# Machine-learning estimates for known or invented materials

With an ML model of the study of adsorption in HSE06+D4 (starting from r²SCAN's structures), we obtain for the (10-10) Ga9O2S13Tl3 surface (space group #174) an adsorption energy of H by HSE06+D4 of -0.1 eV.
Calculations on the (10-10) surface of GdNi5 (space group P6/mmm) with ML-r2SCAN yield an adsorption energy of H by r2SCAN of -1.0 eV.
Calculations on the (1-10) surface of Au2HfS3 (space group P1) with ML-RPBE yield an adsorption energy of H by RPBE of 0.4 eV.
Calculations on the (01-11) Ag2CsTe2 surface (space group #164) with an ML model of the study of adsorption in HSE06+D4 (starting from r²SCAN's structures) yield an adsorption energy of OH by HSE06+D4 of 0.9 eV.
Calculations on the (111) AlPd2Sc surface (space group #225) with an ML model of the study of adsorption in HSE06 (starting from r²SCAN+rVV10's structures) yield an adsorption energy of CO by HSE06 of -1.3 eV.
Calculations on the (321) surface of Ti6AuBi (space group Pm-3) with ML-r2SCAN yield an adsorption energy of NH3 by r2SCAN of -1.3 eV.
Calculations on the (10-10) Ir2O6Y surface (space group #150) with an ML model of the study of adsorption in HSE06 (starting from r²SCAN's structures) yield an adsorption energy of H by HSE06 of -1.6 eV.
Calculations on the (001) C2LaTh4 surface (space group #12) with ML-RPBE yield an adsorption energy of N by RPBE of -2.1 eV.
Calculations on the (31-1) C3Hf2Nb2 surface (space group #12) with an ML model of the study of adsorption in HSE06 (starting from r²SCAN's structures) yield an adsorption energy of S by HSE06 of -3.2 eV.
Calculations on the (010) surface of MgHg3O4 (space group Pmn21) with ML-r2SCAN yield an adsorption energy of H2O by r2SCAN of -0.7 eV.
With ML-RPBE, we obtain for the (10-11) Cu3Sn surface (space group #194) an adsorption energy of H by RPBE of 0.0 eV.
With ML-r2SCAN, we obtain for the (001) surface of Hf4ZrN6 (space group Cmcm) an adsorption energy of O by r2SCAN of -1.4 eV.
Calculations on the (20-1) surface of Ag4RuO4 (space group C2/m) with ML-RPBE yield an adsorption energy of O by RPBE of 2.2 eV.
With an ML model of the study of adsorption in HSE06+D4 (starting from r²SCAN's structures), we obtain for the (101) Co3O4 surface (space group #141) an adsorption energy of NH3 by HSE06+D4 of -1.7 eV.
Calculations on the (102) Cu2RhSn surface (space group #123) with ML-r2SCAN yield an adsorption energy of H by r2SCAN of -0.6 eV.
Calculations on the (110) surface of ZrRhCu (space group Imm2) with an ML model of the study of adsorption in HSE06+D4 (starting from r²SCAN's structures) yield an adsorption energy of CO by HSE06+D4 of -2.1 eV.
Calculations on the (10-11) AgCrLi2Se4Sn surface (space group #156) with an ML model of the study of adsorption in HSE06+D4 (starting from r²SCAN+rVV10's structures) yield an adsorption energy of S by HSE06+D4 of 0.0 eV.
With an ML model of the study of adsorption in HSE06+D4 (starting from r²SCAN's structures), we obtain for the (01-18) C4V3Zr surface (space group #166) an adsorption energy of H by HSE06+D4 of -0.5 eV.
Calculations on the (100) surface of Cs2Si (space group C2/c) with ML-RPBE yield an adsorption energy of CO by RPBE of -0.4 eV.
Calculations on the (112) AsGeHfNi surface (space group #129) with ML-RPBE yield an adsorption energy of CH3 by RPBE of 0.4 eV.
Calculations on the (10-10) AlO12Y7 surface (space group #157) with ML-RPBE yield an adsorption energy of CH3 by RPBE of 1.2 eV.
Calculations on the (0001) Ni2S3 surface (space group #166) with ML-RPBE yield an adsorption energy of CO by RPBE of 0.0 eV.
With ML-RPBE, we obtain for the (113) Hf2MnZn surface (space group #123) an adsorption energy of O by RPBE of -2.7 eV.
Calculations on the (110) surface of CrSi12As6 (space group Pmmm) with ML-RPBE yield an adsorption energy of OH by RPBE of -0.8 eV.